Crystal	Functional	Remark	Result
melt-quenched amorphous Si0.97Sc0.03OxNy (N/(N+O) = 0.59)	ML-r2SCAN with HSE06's shift	a learned potential made the glass; this method failed a lab check	predicted Tauc optical gap 4.65 eV
amorphous W64Al36 oxynitride with 38% N	ML-r2SCAN+rVV10	a learned potential made the glass	Young modulus 110 GPa